Estimated by a model fitted to DFT

Compound & Space group & Case & Functional & Remark & Result \\
\hline
2H-tungsten(IV) selenide & P6₃/mmc & copper-iron pair (Cu(W)–Feᵢ) & ML-predicted HSE06 hybrid DFT & - & binding energy (positive if they attract) (Cu_W(-1) + Fe_i(+1) → Cu_W–Fe_i(0)) 1.67 eV \\
zincite (zinc monoxide) & - & tin-iron pair (Sn(Zn)–Feᵢ) & ML-predicted HSE06 hybrid DFT & shallow levels aren't counted & transition level above valence band (+2/+1) 2.02 eV \\
wurtzite GaN & P63mc & As on N's site next to Ti on Ga's site & ML-estimated HSE06 hybrid DFT & - & binding energy (positive if they attract) (between neutral defects) 0.29 eV \\
monoclinic zirconium(IV) oxide & P2₁/c & titanium-potassium pair (Ti(Zr)–Kᵢ) & estimated HSE06 hybrid DFT & shallow levels aren't counted & transition level above valence band (+2/+1) 0.32 eV \\